Estimated by a model fitted to DFT

[ML-estimated HSE06] hexagonal GaN, Si-on-Ga substitution next to As on the Ga sublattice: binding energy (positive if they attract) (Fermi level at the valence band's top) = -0.96 eV
[estimated HSE06] 4H-SiC, interstitial Cl next to interstitial Co: energy released by the reaction Cl_i(+1) + Co_i(+1) → Cl_i–Co_i(+2) = 0.13 eV
[ML-HSE06] β-Ga2O3, interstitial B atoms in the +1 charge state: energy barrier for diffusion (excluding formation) = 1.39 eV
[estimated HSE06] sapphire (Al2O3), Mn on Al's site next to Zr on Al's site (remark: shallow levels aren't counted): ε(+2/+1) above the valence band maximum = 1.72 eV
[surrogate HSE06] monoclinic HfO2 (P21/c), one N atom in place of a host O atom as a nearest neighbour of a single Cd atom replacing Hf: energy gain upon Cd_Hf(0) + N_O(+4) → Cd_Hf–N_O(+4) = 2.27 eV
[surrogate HSE06] wurtzite AlN, Se_N-Cl_i complex: binding energy associated with Se_N(+1) + Cl_i(0) → Se_N–Cl_i(+1) = 0.18 eV
[estimated HSE06] monoclinic ZrO2 (P21/c), As_O-H_i complex (remark: shallow levels aren't counted): (0/-2) level measured from the valence band maximum = 4.35 eV
[ML-HSE06] silicon, Pt substituting for Si and the Cr_i defect on neighbouring sites: binding energy of the complex formed via Pt_Si(0) + Cr_i(+1) → Pt_Si–Cr_i(+1) = 0.85 eV